Estimates, from a fitted model

# ML-estimated direct gap [eV]
Ni4O3 | 2.3
Cs2SbI2FBr4 | 1.7
BaSc2Ag2S5 | 2.2
Mg0.98Cu0.02O | 4.4
K3Ca6N5 | 2.2
ScAgTe2 | 1.1
Mo0.9Ir0.1O2 | 0.9
Ag3BiS3 | 1.7
Si3Cd6N8 | 2.8
Sn0.97In0.03S | 1.3
CsH8In5Br2N3 | 3.0
CuBaS2 | 1.6
rhombohedral AgIn0.9Sn0.1S2 (R-3m) | 1.9
orthorhombic BrEu (Cmcm) | 1.8
La2Er3P5 | 1.0
Si0.9Sn0.1S | 1.9
Rb2CdGeS4 | 3.8
AlNiTeH3O7 | 4.4
Cd0.31Hg0.69Se | 0.51